# Approximate values from a learned model (not first-principles results)

According to ML-r2SCAN meta-GGA, YSc2Mn2Fe10Ni9 (I-4, No. 82) has a rigidity modulus of 62 GPa.

According to ML-r2SCAN meta-GGA, a neutral v(Sc) center in HfSc7Co8 (Fm-3m, No. 225) (Sc-rich) has an energy of formation of 3.13 eV.

According to ML-r2SCAN meta-GGA, CsY3Ru8Ge4Si2As2 (P4/mmm, No. 123) has a bulk modulus K of 84 GPa.

According to an ML model of a dielectric-dependent hybrid + SOC, the PbTiO3/CaZrO3 interface on NdScO3(001) (remark: this method failed a lab check) has a conduction band offset (CaZrO3 relative to PbTiO3) of 2.28 eV.